Formula  Theory  Work of separation without relaxation [J m⁻²]
Ag (111)–monolayer HfS2 interface  ML-r²SCAN+rVV10  0.7
Pt3Sn (111)–monolayer α-In2Se3 (octahedral In down) interface  ML-r²SCAN+rVV10  1.1
Re (0001)–monolayer ZrNCl interface  ML-r²SCAN+rVV10  0.5
Ag (100)–monolayer InSe interface  ML-r²SCAN+rVV10  0.6
TiS2–monolayer ZrSe3 interface  ML-r²SCAN+rVV10  0.3
Pb (100)–monolayer α-In2Se3 (tetrahedral In down) interface  ML-r²SCAN+rVV10  0.3
Mo (100)–monolayer MoSe2 interface  ML-r²SCAN+rVV10  2.0
Ir (110)–monolayer phosphorene interface  ML-r²SCAN+rVV10  5.1
ZrSiSe–monolayer SnS2 interface  ML-r²SCAN+rVV10  0.2
AuAl2 (111)–monolayer SnSe interface  ML-r²SCAN+rVV10  1.2
RuAl (110)–monolayer PtSe2 interface  ML-r²SCAN+rVV10  1.8
Ir (100)–monolayer BiOCl interface  ML-r²SCAN+rVV10  0.7
monolayer ZrSe3 on AuIn2(111)  ML-r²SCAN+rVV10  0.9
Ca2N–monolayer PtS2 interface  ML-r²SCAN+rVV10  2.2
monolayer GeSe on W(100)  ML-r²SCAN+rVV10  5.2
Cu (100)–monolayer WSi2N4 interface  ML-r²SCAN+rVV10  0.5
Pb (111)–monolayer α-In2Se3 (tetrahedral In down) interface  ML-r²SCAN+rVV10  0.3
Y (0001)–monolayer PdSe2 interface  ML-r²SCAN+rVV10  5.5
monolayer BiOBr on 1T-TaSe2  ML-r²SCAN+rVV10  0.2
Pd (110)–monolayer arsenene interface  ML-r²SCAN+rVV10  2.6
CoSi2 (111)–monolayer PtSe2 interface  ML-r²SCAN+rVV10  0.7
VSe2–monolayer InSe interface  ML-r²SCAN+rVV10  0.2
Sb (0001)–monolayer PdS2 interface  ML-r²SCAN+rVV10  0.3
monolayer α-In2Se3 (octahedral In down) on Ni(100)  ML-r²SCAN+rVV10  4.3